Machine-learning estimates, not calculations

Ir(111) on InTaO4(−111) (wolframite structure) was studied in surrogate r2SCAN+rVV10 (remark: this method failed a lab check: a work of adhesion's change between two substrates), where its work of separation equals 1.34 J/m^2.

Within surrogate r2SCAN+rVV10, cubic Pd3Sn(100)/face-centered cubic Rh(110) is found to have a work of separation of 3.75 J/m^2.

Within surrogate r2SCAN+rVV10, Cmmm BiTi8O7(010) on R-3m Sb(0001) is found to have a work of separation of 0.65 J/m^2.

Within surrogate r2SCAN+rVV10, a Ni(001) coating on wurtzite-structured GaN(11−20) (remark: this method failed its lab check) is found to have a work of separation of 2.69 J/m^2.

Pm-3m ScAl3(110) on Cc Cu2SiS3(010) was studied in surrogate r2SCAN+rVV10 (remark: this method failed a lab check: work of separation), where its work of separation equals 1.63 J/m^2.

Within surrogate r2SCAN+rVV10, hexagonal YGa2(10-11)/tetragonal Ga2AsP(100) [zincblende (110)] (remark: this method failed a lab check: work of separation) is found to have a work of separation of 1.47 J/m^2.

hexagonal LaGa2(0001)/tetragonal Zr5Te4(100) was studied in surrogate r2SCAN+rVV10, where its work of separation equals 1.04 J/m^2.

Fd-3m Si(111) on P3221 CaIr2P2(0001) was studied in surrogate r2SCAN+rVV10, where its work of separation equals 2.8 J/m^2.

Pnma IrSi(010) on Pm-3m SrTl(110) was studied in surrogate r2SCAN+rVV10, where its work of separation equals 2.29 J/m^2.

Within surrogate r2SCAN+rVV10, α-Al(110)/hexagonal TlInS2(10-12) (remark: this method failed a lab check: work of separation) is found to have a work of separation of 0.98 J/m^2.

α-W(111)/body-centered cubic Mo(110) was studied in surrogate r2SCAN+rVV10, where its work of separation equals 5.12 J/m^2.

Within surrogate r2SCAN+rVV10, tetragonal Mo2N(101)/orthorhombic ThS2(100) (remark: this method failed a lab check: work of separation) is found to have a work of separation of 2.57 J/m^2.

tetragonal Ti5Si4(100)/cubic V3Ge(111) was studied in surrogate r2SCAN+rVV10, where its work of separation equals 4.46 J/m^2.

Within surrogate r2SCAN+rVV10, cubic PtSn2(110)/monoclinic Pt5Se4(001) is found to have a work of separation of 1.31 J/m^2.

Within surrogate r2SCAN+rVV10, Cmcm Pd3S(001) on Pm-3m MgAu(110) is found to have a work of separation of 2.37 J/m^2.

Within surrogate r2SCAN+rVV10, L12-ordered CuAu3(110)/cubic perovskite RbGeI3(110) (remark: this method failed a lab check: work of separation) is found to have a work of separation of 0.71 J/m^2.

CsCl-type TiRe(100)/tetragonal RbN3(001) was studied in surrogate r2SCAN+rVV10 (remark: this method failed a lab check: work of separation), where its work of separation equals 1.75 J/m^2.

Within surrogate r2SCAN+rVV10, pyrite-type PdAs2(100)/tetragonal TmOI(001) (remark: this method failed a lab check: work of separation) is found to have a work of separation of 0.31 J/m^2.

trigonal TiTe2(0001)/cubic LaTe(100) was studied in surrogate r2SCAN+rVV10, where its work of separation equals 1.11 J/m^2.

Within surrogate r2SCAN+rVV10, Pm-3n Mo3Ga(100) on Pm-3m PrMg(100) is found to have a work of separation of 3.13 J/m^2.

Within surrogate r2SCAN+rVV10, Fm-3m HfO2(111) on R3m InSe(0001) is found to have a work of separation of 0.25 J/m^2.

a Ca(001) coating on Zr-terminated 211 MAX-structured Zr2SnC(0001) was studied in surrogate r2SCAN+rVV10 (remark: this method has passed no lab check, and failed one on pairs that react), where its work of separation equals 1.83 J/m^2.

Within surrogate r2SCAN+rVV10, tetragonal Pt2Si(112)/tetragonal Mo2B(001) is found to have a work of separation of 4.27 J/m^2.

Within surrogate r2SCAN+rVV10, tetragonal TiGa3(112)/trigonal CaSb2O6(10-12) (remark: this method failed a lab check: work of separation) is found to have a work of separation of 1.92 J/m^2.